Properties predicted by machine learning for materials that may not exist (not calculations):

With ML-r²SCAN, we obtain for ordered InSb0.125P0.875 (F-43m) an electronic permittivity by r2SCAN of 10.7. Calculations on BaHfSi3S9 (P-6c2) with ML-r²SCAN yield an electronic permittivity of 4.95. Calculations on Zn2OsH6 (Fm-3m) with ML-HSE06 yield an electronic permittivity of 5.52. Calculations on Ga4GeAs2Te (Cmm2) with ML-r2SCANh yield an electronic permittivity of 11.7. Calculations on Mg2AlSbO6 (R-3) with ML-HSE06 yield an electronic permittivity of 3.27. Calculations on Mg6HfO8 (Fm-3m) with ML-r²SCAN yield an electronic permittivity of 3.14. Calculations on Zn6B2AsPO6 (P-4) with ML-r²SCAN yield an electronic permittivity of 5.33. With ML-r2SCANh, we obtain for BaSrZr2TeS5 (Pmc21) an electronic permittivity of 7.71. With ML-r²SCAN, we obtain for Sc3Ta3Mn2SnO18 (P312) an electronic permittivity by r2SCAN of 5.61. Calculations on 1:2 ordered perovskite barium nickel niobate with ML-HSE06, on the structure from r2SCAN+U+rVV10 yield an electronic permittivity of 4.59. Calculations on Ra2TaNb3O12 (P-1) with ML-HSE06 yield an electronic permittivity of 4.23. With ML-r²SCAN, we obtain for NbReTe4 (Pmma) an electronic permittivity by r2SCAN of 15.8. Calculations on IrSn6F16 (C2/c) with ML-HSE06 yield an electronic permittivity of 3.09. With ML-r²SCAN, we obtain for scheelite-type potassium periodate an electronic permittivity of 2.64. With ML-r²SCAN, we obtain for Na3GaAs2 (Ibam) an electronic permittivity of 7.62. With ML-HSE06, we obtain for Be2VPS5 (P42/nmc) an electronic permittivity of 6.55. With ML-r²SCAN, we obtain for BaMgNF (R3m) an electronic permittivity of 4.36. With ML-HSE06, we obtain for PbCuO2 (C2/m) an electronic permittivity of 5.62. Calculations on Cs2NaLuBr6 (Fm-3m) with ML-r²SCAN yield an electronic permittivity by r2SCAN of 2.96. Calculations on ZnBeSe2 (Pmn21) with ML-HSE06 yield an electronic permittivity of 5.82. With ML-r²SCAN, we obtain for SrCu2Se2 (I4/mmm) an electronic permittivity of 9.1. With ML-HSE06, we obtain for Ca2HoInSe5 (Cmc21) an electronic permittivity of 6.45. With ML-r²SCAN, we obtain for Li4(OH)3Cl (P21/m) an electronic permittivity of 2.20. Calculations on LuVO(AsO4) (Pnma) with ML-r2SCAN+U and HSE06 yield an electronic permittivity of 3.77. With ML-HSE06, we obtain for Ba2CaSb2 (Ibam) an electronic permittivity of 7.81. With ML-r²SCAN, we obtain for LiGdZrTiO6 (P-1) an electronic permittivity by r2SCAN of 4.60. Calculations on Tl3BiSe3 (R3m) with ML-r²SCAN yield an electronic permittivity of 12.4. Calculations on potassium hydrogen oxalate (P21/c) with ML-HSE06 yield an electronic permittivity of 2.28. Calculations on Sr4MnZnMoO10 (P-3) with ML-r²SCAN yield an electronic permittivity of 5.07. Calculations on La3N2Cl3 (Cmc21) with ML-HSE06 yield an electronic permittivity of 4.49. Calculations on CsNdO2 (R-3m) with ML-HSE06 yield an electronic permittivity of 3.68. With ML-r²SCAN, we obtain for ZnSiTeO6 (P21/c) an electronic permittivity of 3.62.